{"compound": "Mg4Sc5In3S16", "space_group": "P2", "system": "Mg on In's site", "method": "an ML model of the study of a defect (r2SCAN+rVV10, against HSE06's band edges)", "remark": "further charges may be stable", "defect's formation energy in mid-gap, under the growth that favours it [eV]": 0.16}
{"compound": "CaLaNiZn", "space_group": "Amm2", "method": "ML-DFT-r2SCAN", "plasma frequency [eV]": 3.25}
{"compound": "Se5TaTe5W4", "space_group": "Pmm2", "method": "ML-r2SCAN+rVV10", "predicted band gap [eV]": 0.00}
{"compound": "Cl5LaRb2", "space_group": "Pnma", "method": "ML-r2SCAN and r2SCAN+rVV10", "electronic permittivity": 2.84}
{"compound": "AgGe2LaMg", "space_group": "I-4m2", "method": "ML-DFT-r2SCAN", "phonon-limited resistivity at 300 K [μΩ cm]": 34.6}
{"compound": "Ag3BS3", "space_group": "R-3c", "method": "ML-DFT-HSE06", "energy of formation [eV/atom]": -0.23}
{"compound": "Bi3Ni2SbSeS7", "space_group": "Cm", "method": "ML-PBEsol+U, on the structure from r2SCAN+rVV10", "electronic permittivity": 16.1}
{"compound": "O9Pb8V", "space_group": "P-31m", "method": "ML-DFT-HSE06", "predicted band gap [eV]": 1.56}
{"compound": "Fm-3m Cs2TeCl6(111) on R-3m YOF(0001)", "method": "ML-r2SCAN+rVV10 with HSE06 band edges", "valence offset (film less substrate) [eV]": 0.47}
{"compound": "amorphous Sb43Te36Se21 (at.%)", "method": "ML-DFT-HSE06", "remark": "a learned potential made the glass", "predicted gap without tail states [eV]": 1.32}
{"compound": "Fe4O15P2", "space_group": "C2/m", "method": "ML-r2SCAN+rVV10", "bulk modulus [GPa]": 71}
{"compound": "Pb(001) on W2C(111) (ζ-Fe2N structure)", "method": "ML-r2SCAN+rVV10", "remark": "this method failed a lab check", "work of separation [J/m²]": 1.97}
{"compound": "C18H14FNO4", "space_group": "P21", "method": "ML-r2SCAN+rVV10", "bulk modulus [GPa]": 13.1}
{"compound": "amorphous Y51Al22Hf17Na10 oxide", "method": "ML-r2SCAN+rVV10", "remark": "a learned potential made the glass", "formation energy [eV/atom]": -3.59}
{"compound": "Rh2SnTe", "space_group": "P21", "system": "(001) surface", "method": "ML-DFT-r2SCAN", "adsorption energy of OH by r2SCAN [eV]": 0.43}
{"compound": "amorphous Ge21Sb18Se61 (at.%)", "method": "ML-r2SCAN+D3", "remark": "a learned potential made the glass", "formation energy [eV/atom]": -0.18}
{"compound": "amorphous Ta2O5–Y2O3–Al2O3–HfO2 (60 mol% Ta2O5, 24.8 mol% Y2O3, 5.7 mol% Al2O3, 9.5 mol% HfO2)", "method": "ML-r2SCAN with HSE06's shift", "remark": "a learned potential made the glass; this method failed a lab check", "predicted Tauc gap [eV]": 4.85}
{"compound": "CIn2NiZr3", "space_group": "Fd-3m", "method": "ML-DFT-r2SCAN", "plasma frequency [eV]": 1.69}
{"compound": "GaHf3N5", "space_group": "C2/m", "system": "(11-2) facet, from the bulk band edges", "method": "ML-DFT-r2SCAN", "ionization energy [eV]": 4.81}
{"compound": "CaGa2P2", "space_group": "R3m", "method": "ML-HSE06, on the structure from r2SCAN+rVV10", "electronic permittivity in HSE06": 10.3}
{"compound": "Ca4P2O (001) (I4/mmm) on a MgTa2O6 (101) (P42/mnm) substrate", "method": "ML-r2SCAN+rVV10", "remark": "this method failed a lab check", "work of separation [J/m²]": 1.12}
{"compound": "Ag2Au2InSr", "space_group": "P-3m1", "method": "ML-DFT-r2SCAN", "energy of formation [eV/atom]": -0.39}
{"compound": "AlSi3 on amorphous ZrO2", "method": "ML-DFT-r2SCAN", "remark": "a learned potential made the glass", "unrelaxed work of separation [J/m²]": 2.39}
{"compound": "Y3Mg3Pd2Ni", "space_group": "P-62m", "method": "ML-DFT-r2SCAN", "shear modulus [GPa]": 21.7}